Estimated by a model fitted to DFT

Formula; Theory; Remark; Work of separation [J/m²]
chalcopyrite AgAlTe₂(101) with a pyrite-type PdSb₂(110) overlayer; estimated r²SCAN+rVV10; this method failed a lab check: work of separation; 0.81
half-Heusler LiZnP(110) with a sulvanite-type Cu₃TaTe₄(100) overlayer; estimated r²SCAN+rVV10; -; 0.67
trigonal Ti₂O(011̄1) with a tetragonal ZrH₂(101) overlayer; estimated r²SCAN+rVV10; -; 2.26
R32 Ni3Se2(10-11) on P63/mmc Ho(0001); estimated r²SCAN+rVV10; -; 2.96
Pm-3m TbHg(110) on Pmmn Cu3Al(100); estimated r²SCAN+rVV10; -; 2.49
I4/mmm Y2BiO2(001) on I4/mmm Pt2Si(100); estimated r²SCAN+rVV10; -; 3
cubic AgBr(100) with a tetragonal Ba₃TiS₅(001) overlayer; estimated r²SCAN+rVV10; -; 0.83
film of Ru(0001) on rutile-type SnO₂(100); estimated r²SCAN+rVV10; this method failed a lab check: a work of adhesion's change between two substrates; 2
P6/mmm TaB2(10-12) on P63/mmc Co(10-10); estimated r²SCAN+rVV10; -; 3.75
tetragonal BaS₃(101) with a tetragonal CoPt(001) overlayer; estimated r²SCAN+rVV10; this method failed a lab check: work of separation; 3
TiSi₂(010) [Cmcm] with a β-W(110) overlayer; estimated r²SCAN+rVV10; -; 4.75
orthorhombic V₃B₄(001) with a B₂₇-TiB(101) overlayer; estimated r²SCAN+rVV10; -; 4.77
orthorhombic Zr₃AlN(021) with a cubic Ca(111) overlayer; estimated r²SCAN+rVV10; -; 2
cubic Ir₃Ge₇(110) with a L10 MnPt(110) overlayer; estimated r²SCAN+rVV10; -; 2.84
tetragonal ZrAl₃(001) with a bcc Nb(110) overlayer; estimated r²SCAN+rVV10; -; 4.33
hexagonal BeO(112̄0) with a β′-NbRu(110) overlayer; estimated r²SCAN+rVV10; this method failed a lab check: work of separation; 1.4